| formula | space group | case | method | remark | result |
|---|---|---|---|---|---|
| Zr3TiO8 | C2/m | - | ML-r2SCAN | - | average linear thermal expansion coefficient at room temperature 8 ppm/°C |
| cubic ZnS(110)/tetragonal LaOBr(001) heterointerface | - | - | ML-r²SCAN+rVV10 with HSE06 band edges | - | valence band offset of the film with respect to the substrate 1.0 eV |
| Li2CoO2 | I41/acd | (110) surface, from the bulk band edges | ML-r²SCAN+U | - | IP 4.2 eV |
| orthorhombic ZnAlNS | Pca2₁ | - | ML-r2SCAN | - | optical permittivity ε_opt 5.1 |
| Ga3Fe4Ni2B3 | Fm-3m | - | ML-r2SCAN | - | bulk modulus K 174 GPa |
| hexagonal CaRh₃Zn₂ | P6/mmm | - | ML-r2SCAN | - | bulk modulus K 135 GPa |
| cubic Ni₂Sn₇MoF₂₃ | P2₁3 | - | ML-HSE06 | - | optical permittivity ε_opt 2.9 |
| monolayer WSSe (S side down) on Tl(10-10) | - | - | ML-r²SCAN+rVV10 | - | work of separation without relaxation 0.4 J m⁻² |
| amorphous SiO₂/HfO₂ with a mixed-oxide dipole layer (50% Fe, 50% In, 3.6×10¹⁴ cations/cm²) | - | - | ML-r2SCAN | a learned potential made the glass; this method failed a lab check; the HfO2 is largely crystalline | change in threshold voltage -0.16 V |
| monoclinic SmMgGe | C2/m | - | ML-r2SCAN | 4f levels left out | estimated energy band gap 0.0 eV |
| monoclinic Ba₆YCu₃O₁₁ | Cm | Y and Cu on each other's sites, charge: 0 | ML-r2SCAN | - | energy cost of swapping two nearby atoms 1.7 eV |
| tetragonal RbZr₄O₄(AsO₄)₃ | P4̄2m | - | ML-r2SCAN | - | estimated energy band gap 4.7 eV |